ML-r²SCAN+rVV10 gives amorphous Mg55La32B8Hf5 oxynitride with 39% N (remark: a learned potential made the glass) a formation energy E_f of -2.32 eV/atom. ML-r²SCAN+rVV10 gives amorphous (ZnO)₀.₄₅(GeO₂)₀.₃(ZrO₂)₀.₂₅ (remark: a learned potential made the glass) a formation energy E_f of -2.24 eV/atom. ML-r²SCAN+rVV10 gives amorphous Si56Nb24Mg10B10 oxynitride with 46% N (remark: a learned potential made the glass) a formation energy E_f of -1.99 eV/atom. ML-r²SCAN+rVV10 gives amorphous La51Nb36Al13 oxide (remark: a learned potential made the glass) a formation energy E_f of -3.41 eV/atom.